Estimated by a model fitted to DFT

1. baddeleyite-type hafnium oxide, La–Hf defect pair (La$_\text{Hf}$–Hf$_\text{i}$): ML-estimated DFT-HSE06 pair binding energy (La$_\text{Hf}$ (q = -1) + Hf$_\text{i}$ (q = +3) -> (La$_\text{Hf}$-Hf$_\text{i}$) (q = +2), energy released on pairing) 1.11 eV
2. rutile tin dioxide in P4$_{2}$/mnm, Al–Zr defect pair (Al$_\text{Sn}$–Zr$_\text{Sn}$): ML-predicted DFT-HSE06 pair binding energy (Fermi energy at the conduction band edge, energy released on pairing) 0.07 eV
3. 3C-silicon carbide, Be–Mn defect pair (Be$_\text{i}$–Mn$_\text{i}$): ML-estimated DFT-HSE06 pair binding energy (Be$_\text{i}$ (q = +2) + Mn$_\text{i}$ (q = +1) -> (Be$_\text{i}$-Mn$_\text{i}$) (q = +3), energy released on pairing) -0.28 eV
4. beta-gallium oxide in C2/m, Ga–O defect pair (Ga$_\text{i}$–O$_\text{i}$): estimated DFT-HSE06 pair binding energy (Ga$_\text{i}$ (q = +3) + O$_\text{i}$ (q = 0) -> (Ga$_\text{i}$-O$_\text{i}$) (q = +3), energy released on pairing) 0.46 eV
5. GaN (gallium nitride), Cu–Cu defect pair (Cu$_\text{Ga}$–Cu$_\text{i}$): estimated DFT-HSE06 pair binding energy (Fermi energy at mid-gap, energy released on pairing) 1.89 eV
6. quartz (silica) in P3$_{2}$21, Ga–Sr defect pair (Ga$_\text{Si}$–Sr$_\text{Si}$): estimated DFT-HSE06 pair binding energy (Ga$_\text{Si}$ (q = 0) + Sr$_\text{Si}$ (q = 0) -> (Ga$_\text{Si}$-Sr$_\text{Si}$) (q = 0), energy released on pairing) 1.95 eV
7. hexagonal lanthanum oxide in P$\bar{3}$m1, N–Cr defect pair (N$_\text{O}$–Cr$_\text{i}$): ML-predicted DFT-HSE06 pair binding energy (N$_\text{O}$ (q = -1) + Cr$_\text{i}$ (q = 0) -> (N$_\text{O}$-Cr$_\text{i}$) (q = -1), energy released on pairing) 0.47 eV
8. α-quartz germanium dioxide in P3$_{1}$21, Se–Zn defect pair (Se$_\text{O}$–Zn$_\text{Ge}$): estimated DFT-HSE06 pair binding energy (Fermi energy at the conduction band edge, energy released on pairing) 0.66 eV